formula & symmetry & method & refractive index \\
\hline
CaSeS$_3$ & Pnma, #62 & ML-HSE06 hybrid DFT & 2.42 \\
NaCrS2 & R-3m & ML-HSE06+D3, of the electrons alone, at long wavelengths & 2.49 \\